Task: estimate the ML-DFT-r2SCAN result for AgCu2SiS4 in No. 121.
Answer: AU 1.0

Task: estimate the ML-r2SCAN+U result for Bi5O4(InO3)2 in P21212.
Answer: AU 0.5

Task: estimate the ML-r2SCAN+rVV10 result for CrVSe3O in No. 12.
Answer: AU 3

Task: estimate the ML-DFT-r2SCAN result for RhIrZnIn in No. 216.
Answer: AU 0.3

Q: What does ML-DFT-r2SCAN give for Ba4Zn12InSnPt2 in R-3m?
A: The AU is 1.8.

Task: estimate the ML-DFT-r2SCAN result for Ru5Rh4 in P63mc.
Answer: AU 0.09

Task: estimate the ML-DFT-r2SCAN result for Sr4PdGa3 in Pmm2.
Answer: AU 0.9

Q: What does ML-DFT-r2SCAN give for Nb4Ru5In in No. 123?
A: The AU is 0.5.

Task: estimate the ML-DFT-r2SCAN result for Ba3RaO4 in No. 221.
Answer: AU 0.06

Task: estimate the ML-DFT-r2SCAN result for SIr4ZnGa2 in No. 123.
Answer: AU 0.5

Q: What does ML-DFT-r2SCAN give for Tb2Ni2In in No. 127?
A: The AU is 0.4.

Q: What does ML-DFT-r2SCAN give for CaMn3Ge4 in No. 86?
A: The AU is 0.5.